Machine-learning estimates, not calculations

wurtzite GaN, interstitial Cu atoms carrying total charge +2
functional: ML-r2SCAN
energy barrier for diffusion (excluding formation): 0.78 eV

orthorhombic Si2N2O, Ag atom at an interstitial site [-1]
functional: estimated r2SCAN
migration barrier: 0.44 eV

C, 0 state of Mg substituting C and migrating via a C vacancy, diamond-cubic
functional: ML-predicted r2SCAN
energy barrier for diffusion (excluding formation): 8.89 eV

θ-Al2O3, Fe_Al–V_Al complex with charge -1
functional: surrogate r2SCAN
energy barrier for diffusion (excluding formation): 3 eV